Calculated results with some random noise added

[approximate HSE06] bulk hexagonal BN, Be_B substitution paired with substitutional Be on the B sublattice: stabilization energy of the pair in Be_B(-1) + Be_B(0) → Be_B–Be_B(-1) = 0.47 eV
[approximate HSE06] α-GaN, As_N-F_i complex (remark: As_N–F_i can rearrange into a lower defect; F_i can rearrange into a lower defect): binding energy (positive if they attract) (As_N(0) + F_i(-1) → As_N–F_i(-1)) = 0.26 eV
[approximate HSE06] monoclinic HfO2, S_O substitution next to an extra, interstitial N atom (remark: S_O–N_i(+5) can rearrange into a lower defect; S_O–N_i(+5) may not be converged; S_O–N_i can rearrange into a lower defect; N_i can rearrange into a lower defect; a level of S_O–N_i may be missing): energy gain upon S_O(+2) + N_i(+3) → S_O–N_i(+5) = 0.09 eV
[approximate HSE06] silicon, Sn substituting for Si next to substitutional Zn on the Si sublattice: neutral binding energy = 0.53 eV
[approximate r2SCAN] MoS2 (space group P63/mmc), interstitial Be diffusion, bulk 2H, charge +2: migration enthalpy (within the (0 0 1) plane) = 0.85 eV
[approximate HSE06] α-Al2O3, Cl on O's site (remark: the host may rearrange around Cl_O(-1)): E(+1/-1) − E_VBM = 7.29 eV
[approximate HSE06] hafnon, HfSiO4, P_Si-V_Si pair (remark: P_Si–v_Si(-5) has rearranged away from the named sites; P_Si–v_Si(-5) may not be converged; P_Si–v_Si can rearrange into a lower defect; v_Si(-4) may not be converged; v_Si can rearrange into a lower defect): energy released by the reaction P_Si(-1) + v_Si(-4) → P_Si–v_Si(-5) = -0.92 eV
[approximate r2SCAN] CdTe (space group F-43m), Be migration by the interstitial mechanism, zinc-blende, charge +2: migration enthalpy (in all three dimensions) = 0.32 eV
[approximate HSE06] Si2N2O (space group Cmc21), nearest-neighbor pair of an Al_Si substitution and substitutional Al on the Si sublattice: binding energy of the +1 complex = 0.54 eV
[approximate HSE06] 4H-SiC, nearest-neighbor pair of a F_i interstitial and the silicon vacancy (remark: v_Si–F_i can rearrange into a lower defect): -1/-2 charge-state transition energy above the VBM = 2.77 eV
[approximate HSE06] rock-salt MgO, vacancy on the Mg site beside N replacing an O atom (remark: N_O–v_Mg(+5) may not be converged; N_O–v_Mg can rearrange into a lower defect; N_O(+4) may not be converged): energy gain upon N_O(+4) + v_Mg(+1) → N_O–v_Mg(+5) = 5.68 eV
[approximate HSE06] HfZrO4 (space group Pc), nearest-neighbor pair of silicon on the hafnium site and lanthanum on the hafnium site, an ordered alloy: complex binding energy, La_Hf(-1) + Si_Hf(+1) → La_Hf–Si_Hf(0) = 0.84 eV